ML-r2SCAN+rVV10 gives orthorhombic Tb₄Mg₃Be₃Hg₆S₁₈ in Fmm2 a static dielectric constant of 15.1.
ML-r2SCAN+rVV10 with HSE06 band edges gives an aluminum antisite on the tellurium site in tetragonal AgAlTe₂ in I-42d (remark: further charges may be stable) a charge-state transition level (+1/0) referenced to the VBM of 0.59 eV.
ML-r2SCAN meta-GGA predicts that the cubic Fe₂MoIn(1 1 1) surface in Fm-3m has a work function of 4.30 eV.
ML-HSE06 + SOC gives the Si₀.₁₈₇₅Ge₀.₇₅Sn₀.₀₆₂₅/Si₁₋ₓGeₓ (x = 0.25) heterojunction grown on GaAs(110) (remark: this method failed a lab check) a valence band lineup (Si₀.₁₈₇₅Ge₀.₇₅Sn₀.₀₆₂₅ measured from Si₀.₇₅Ge₀.₂₅) of 0.41 eV.
ML-r2SCAN meta-GGA gives orthorhombic Al₂ZrO₅ in Cmcm a high-frequency dielectric constant ε∞ of 3.48.
ML-r2SCAN with HSE06's shift gives amorphous Ga₂₉Nb₆Se₆₅ (remark: a learned potential made the glass; this method failed a lab check) an estimated optical band gap (Tauc) of 1.44 eV.
ML-DFT (PBEsol) predicts that tetragonal Cr₂MnGeN in I4/mcm has a bulk modulus B of 238 GPa.
ML-HSE06 hybrid DFT gives triclinic Fr₄KLiFe₂F₁₂ in P-1 an estimated band gap of 5.01 eV.
ML-r2SCAN meta-GGA gives a single Be ↔ Ge site swap in monoclinic Be₂Ge₂N₃P in C2 (charge: 0) an energy cost of swapping two nearby atoms of 1.05 eV.
ML-r2SCAN and r2SCAN+rVV10 gives orthorhombic BaLaAgS₃ in Cmcm a high-frequency dielectric constant ε∞ of 5.75.
ML-r2SCAN meta-GGA gives monoclinic BaLuCrAgO₈ in P2₁ a hole mass of 8.3 m₀.
ML-r2SCAN+U gives CuPb3O4 in Cmmm a hole mass of 1.19 m₀.